Rough figures, taken from calculations and perturbed at random.

Q: What is the approximate HSE06 highest transition-state energy among solute hops for diffusion of Zr-site In via Zr vacancies in monoclinic ZrO2 (P21/c, No. 14, monoclinic, q=-5) (remark: The guest and the vacancy have formal charges of one sign, so they may repel, and be kept together only by the definition)? A: 1.6 eV.
With the approximate r²SCAN functional, the segregation energy from bulk In0.5Ga0.5As for interstitial Cu at the In0.5Ga0.5As/InP(001) interface (sheet concentration of 1.43×10¹⁴ atoms/cm²) works out to about -0.01 eV.
Question: For Sn substituting for Si in plane 3 (site 1, 4 Si neighbors) at the a-Mo0.33Si0.67/Si interface, sample 2, what is the change in electron barrier height (ΔΦB,n) in approximate r²SCAN (VASP, unrelaxed, k points: 4, spin orbit: False)? Answer: about 0.1 eV.
As for Mn in place of Al or Ga at the interface of Al0.5Ga0.5As on GaAs(001) (1.56×10¹⁴ per cm²), the solute energy relative to the main interface site (substituted for Ga, second atomic layer on the GaAs side) with approximate r²SCAN comes out at 0.00 eV.
The table lists the approximate HSE06 + spin-orbit coupling segregation energy E_seg from the bulk for Sn-doped a-Ti0.33(Si,Ge)0.67/Si0.5Ge0.5 contact sample 4 (dopant on Si site 1, plane 4, coordination: 1 Ge + 3 Si) as 0.2 eV.
The approximate HSE06 result for the metastable charge-state transition level (-2/-3) under the CBM of Al on Hf's site next to Sn on Hf's site in monoclinic HfO2 (P21/c) is 1.92 eV.
For β-Al0.75Ga1.25O3/β-Al0.5Ga1.5O3 on β-Ga2O3(001), the conduction-band offset (second layer minus the first layer) at the approximate dielectric-dependent hybrid + spin-orbit coupling level of theory is -0.3 eV.
The value we adopt for the approximate r²SCAN+rVV10 with HSE06 band edges conduction-band offset (film minus the substrate) of tetragonal bismuth oxyfluoride (001) on top of rhombohedral Bi2GeTe4(0001) is about 1.53 eV.
Note on 1L-gallium(II) sulfide/1L-zirconium diselenide: conduction-band offset (top layer minus the bottom layer) with approximate r²SCAN+rVV10 with HSE06 band edges is about 1.73 eV.
Property: ΔE relative to the closest pair (lowest found, q = -1, d = 4.52 Å); system: a nearest-neighbor Sn_{Si}–B_{Si} pair in Si; approximate r²SCAN value: 0.15 eV.
The association energy for P_{Si}^+1 + H_{i}^-1 → (P_{Si}–H_{i})^0 (isolated defects minus complex) for a nearest-neighbor H_{i}–P_{Si} pair in beta-Si3N4, according to approximate PBE0, is about 1.16 eV.
Within approximate HSE06, the association energy for neutral pair from neutral constituents (isolated defects minus complex) for a nearest-neighbor Si_{Ge}–F_{O} pair in rutile GeO2 comes to 0.4 eV.
The short answer is that the approximate r²SCAN segregation energy from bulk GaAs for the Al0.25Ga0.75As/GaAs(001) heterojunction with an interfacial O_As defect (sheet concentration of 1.56×10¹⁴ atoms/cm²) is about -0.50 eV.
For a system consisting of a (10-11) grain boundary in Ru with C in hole 2 and C in hole 3, the approximate LDA (VASP, on a learned potential's structure, mesh ang: 32) segregation energy per defect is -0.34 eV.
Within the approximate dielectric-dependent hybrid + spin-orbit coupling approximation, the conduction-band offset (second layer minus the first layer) for potassium tantalate/KNb0.5Ta0.5O3, pseudomorphic on KTa0.5Nb0.5O3(001) (remark: this method failed a lab check: barrier for electrons) takes the value about -0.7 eV.
Method: approximate r²SCAN+rVV10 with HSE06 band edges; property: valence-band offset (film minus the substrate); structure: silica(100) [I-42d] on top of rhombohedral KTbS2(10-14) (remark: 4f levels left out); value: -2.26 eV.
If you need the upper limit of the migration energy within the (0 1 0) plane for Zr migration by the interstitial mechanism in HfO2 (P21/c, monoclinic, charge +2), approximate r²SCAN gives about 3.0 eV.
System: a nearest-neighbor Si_{Hf}–Nb_{Hf} pair in baddeleyite-type HfO2; functional: approximate HSE06; association energy for neutral pair from neutral constituents (isolated defects minus complex): about 0.41 eV.
